- Sr3Y2O6 in I4/mmm, #139: ML-r2SCANh low-frequency dielectric constant 29
- RbSr4Sb3O in I4/mcm, #140: ML-r2SCAN and r2SCAN+rVV10 low-frequency dielectric constant 13
- SmMn2Ge2 in P21/m, #11, (013) facet: ML-DFT (r2SCAN) work function 3.9 eV
- Al8C3As4 in R-3m: ML-hybrid DFT (HSE06) estimated energy gap 0.0 eV
- Ca3CoO6 in C2, #5: ML-r2SCAN+U me* 11 mₑ
- AlP/Al0.3125Ga0.6875As0.1875P0.8125 heterojunction grown on GaAs0.1875P0.8125(001): ML-HSE06+SOC (remark: this method failed a lab check) valence-band edge of AlP above that of Al0.3125Ga0.6875As0.1875P0.8125 -0.6 eV
- In4Ga2Rh17Au21 in P4/nmm, #129, (101) facet: ML-RPBE ΔE_H (RPBE) -0.3 eV
- amorphous Sb48S42Se10: ML-r2SCAN+rVV10 (remark: a learned potential made the glass) formation energy -0.1 eV/atom
- BP (001)–TiPt8 interface: ML-DFT (r2SCAN) specific interface energy γi 0.6 J/m2
- Ta2RuPtAlSb in R3m, #160: ML-DFT (r2SCAN) ΔHf -0.6 eV/atom
- Sc3SiC2 in P63/mmc, Sc migration by the vacancy mechanism, path: the easiest: ML-r2SCAN on a learned potential's paths migration energy barrier 1.7 eV
- CdSrMgO3 in C2/c, #15: ML-hybrid DFT (HSE06) ΔHf -2.1 eV/atom